Compound & Theory & Estimated second layer's gap [eV] \\
\hline
In$_{x}$Ga$_{1-x}$P (x = 0.8125)/In$_{0.25}$Al$_{0.25}$Ga$_{0.5}$As heterostructure, (001) orientation, at the in-plane lattice constant of InP & ML-HSE06 with spin–orbit coupling & 1.04 \\
Al0.9375Ga0.0625As0.0625Sb0.9375/Al0.125Ga0.875Sb on GaSb(110) & ML-HSE06 with spin–orbit coupling & 0.72 \\
Si$_{1-x}$Ge$_{x}$ (x = 0.75)/Si$_{1-x}$Ge$_{x}$ (x = 0.34375) heterostructure, (001) orientation, at the in-plane lattice constant of Si$_{0.21875}$Ge$_{0.78125}$ & ML-HSE06 with spin–orbit coupling & 0.72 \\
In$_{x}$Al$_{1-x}$P (x = 0.875)/AlAs$_{1-x}$Sb$_{x}$ (x = 0.4375) heterostructure, (001) orientation, at the in-plane lattice constant of MgS$_{0.3125}$Se$_{0.6875}$ & ML-HSE06 with spin–orbit coupling & 1.51 \\
In$_{x}$Ga$_{1-x}$P (x = 0.1875)/Al$_{0.5}$Ga$_{0.5}$As$_{0.6875}$P$_{0.3125}$ heterostructure, (001) orientation, at the in-plane lattice constant of GaAs & ML-HSE06 with spin–orbit coupling & 1.89 \\
In$_{0.5}$Ga$_{0.5}$As$_{0.9375}$Sb$_{0.0625}$/GaAs heterostructure, (110) orientation, at the in-plane lattice constant of In$_{0.375}$Al$_{0.625}$As & ML-HSE06 with spin–orbit coupling & 0.72 \\
In$_{0.25}$Al$_{0.25}$Ga$_{0.5}$Sb/InSb heterostructure, (110) orientation, at the in-plane lattice constant of GaSb & ML-HSE06 with spin–orbit coupling & 0.128 \\
Al0.125Ga0.875P/GaP on GaAs(001) & ML-HSE06 with spin–orbit coupling & 1.51 \\
In$_{x}$Al$_{1-x}$P (x = 0.25)/Hg$_{x}$Mg$_{1-x}$S (x = 0.3125) heterostructure, (110) orientation, at the in-plane lattice constant of Hg$_{0.1875}$Cd$_{0.8125}$S & ML-HSE06 with spin–orbit coupling & 2.38 \\
InAs$_{1-x}$P$_{x}$ (x = 0.5625)/Al$_{0.5}$Ga$_{0.5}$As$_{0.25}$Sb$_{0.75}$ heterostructure, (001) orientation, at the in-plane lattice constant of InAs & ML-HSE06 with spin–orbit coupling & 1.12 \\
GaAs0.0625Sb0.9375/In0.25Ga0.75Sb on GaSb(110) & ML-HSE06 with spin–orbit coupling & 0.411 \\
AlSb/Cd$_{0.9375}$Mg$_{0.0625}$S$_{0.75}$Te$_{0.25}$ heterostructure, (001) orientation, at the in-plane lattice constant of GaSb & ML-HSE06 with spin–orbit coupling & 1.47 \\
ZnS/In$_{0.9375}$Ga$_{0.0625}$As$_{0.5}$P$_{0.5}$ heterostructure, (110) orientation, at the in-plane lattice constant of Hg$_{0.5}$Cd$_{0.5}$S & ML-HSE06 with spin–orbit coupling & 0.85 \\
In$_{0.5}$Al$_{0.0625}$Ga$_{0.4375}$As/In$_{0.9375}$Al$_{0.0625}$As$_{0.625}$P$_{0.375}$ heterostructure, (001) orientation, at the in-plane lattice constant of GaP$_{0.5625}$Sb$_{0.4375}$ & ML-HSE06 with spin–orbit coupling & 0.86 \\
In$_{0.5}$Ga$_{0.5}$As$_{0.25}$P$_{0.75}$/In$_{x}$Al$_{1-x}$As (x = 0.5625) heterostructure, (001) orientation, at the in-plane lattice constant of GaAs & ML-HSE06 with spin–orbit coupling & 1.37 \\
InP/Al$_{0.375}$Ga$_{0.625}$As$_{0.5625}$Sb$_{0.4375}$ heterostructure, (001) orientation, at the in-plane lattice constant of AlAs$_{0.625}$Sb$_{0.375}$ & ML-HSE06 with spin–orbit coupling & 1.27 \\
Si$_{1-x}$Ge$_{x}$ (x = 0.875)/Si$_{1-x}$Ge$_{x}$ (x = 0.53125) heterostructure, (001) orientation, at the in-plane lattice constant of Ge & ML-HSE06 with spin–orbit coupling & 0.67 \\
In0.125Ga0.875As/Al0.9375Ga0.0625As0.875Sb0.125 on GaP(001) & ML-HSE06 with spin–orbit coupling & 1.22 \\
In$_{0.1875}$Al$_{0.125}$Ga$_{0.6875}$As$_{0.375}$P$_{0.625}$/Zn$_{0.75}$Mg$_{0.25}$S$_{0.375}$Se$_{0.625}$ heterostructure, (001) orientation, at the in-plane lattice constant of GaAs & ML-HSE06 with spin–orbit coupling & 2.75 \\
In$_{0.0625}$Al$_{0.25}$Ga$_{0.6875}$N/GaN heterostructure, (0001) orientation, at the in-plane lattice constant of InN & ML-HSE06 with spin–orbit coupling & 1.26 \\
InAs/Zn$_{0.1875}$Mg$_{0.8125}$Se$_{0.75}$Te$_{0.25}$ heterostructure, (001) orientation, at the in-plane lattice constant of Zn$_{0.625}$Cd$_{0.375}$Se & ML-HSE06 with spin–orbit coupling & 2.55 \\
In0.375Ga0.625As/Al0.6875Ga0.3125As on InP(001) & ML-HSE06 with spin–orbit coupling & 1.56 \\
In$_{x}$Al$_{1-x}$As (x = 0.8125)/In$_{x}$Al$_{1-x}$P (x = 0.5) heterostructure, (001) orientation, at the in-plane lattice constant of GaAs & ML-HSE06 with spin–orbit coupling & 2.20 \\
InAs/In$_{x}$Al$_{1-x}$As (x = 0.375) heterostructure, (001) orientation, at the in-plane lattice constant of InP & ML-HSE06 with spin–orbit coupling & 1.60 \\
GaP$_{1-x}$Sb$_{x}$ (x = 0.5625)/MgSe$_{1-x}$Te$_{x}$ (x = 0.0625) heterostructure, (110) orientation, at the in-plane lattice constant of InAs & ML-HSE06 with spin–orbit coupling & 2.94 \\
Ge$_{1-x}$Sn$_{x}$ (x = 0.125)/Si$_{1-x}$Sn$_{x}$ (x = 0.03125) heterostructure, (001) orientation, at the in-plane lattice constant of Si & ML-HSE06 with spin–orbit coupling & 0.95 \\
Hg$_{0.125}$Mg$_{0.875}$S$_{0.9375}$Te$_{0.0625}$/Al$_{0.0625}$Ga$_{0.9375}$As$_{0.1875}$Sb$_{0.8125}$ heterostructure, (001) orientation, at the in-plane lattice constant of InSb & ML-HSE06 with spin–orbit coupling & 0.151 \\
Al$_{x}$Ga$_{1-x}$As (x = 0.6875)/Al$_{x}$Ga$_{1-x}$As (x = 0.25) heterostructure, (001) orientation, at the in-plane lattice constant of AlAs$_{0.8125}$P$_{0.1875}$ & ML-HSE06 with spin–orbit coupling & 1.65 \\
GaSb/In$_{x}$Ga$_{1-x}$Sb (x = 0.125) heterostructure, (001) orientation, at the in-plane lattice constant of In$_{0.625}$Ga$_{0.375}$As$_{0.5625}$Sb$_{0.4375}$ & ML-HSE06 with spin–orbit coupling & 0.440 \\
Si0.09375Ge0.90625/In0.125Al0.875As0.375P0.625 on GaAs(001) & ML-HSE06 with spin–orbit coupling & 1.94 \\
In$_{0.25}$Ga$_{0.75}$As$_{0.875}$Sb$_{0.125}$/In$_{0.5625}$Al$_{0.125}$Ga$_{0.3125}$As$_{0.875}$Sb$_{0.125}$ heterostructure, (110) orientation, at the in-plane lattice constant of InP & ML-HSE06 with spin–orbit coupling & 0.616 \\
AlAs$_{1-x}$Sb$_{x}$ (x = 0.5)/AlAs heterostructure, (001) orientation, at the in-plane lattice constant of In$_{0.25}$Al$_{0.75}$As & ML-HSE06 with spin–orbit coupling & 1.82 \\